Neural-network predictions for real and hypothetical materials (not simulated directly)

Formula	Functional	Interface energy E_int [J/m²]
YAu on AlAs(001)	ML-r²SCAN	-0.16
ScRu on GaAs(100)	ML-r²SCAN	-0.37
Cr3Ge on 4H-SiC(000-1)	ML-r²SCAN	2.48
Li on 4H-SiC(000-1)	ML-r²SCAN	1.14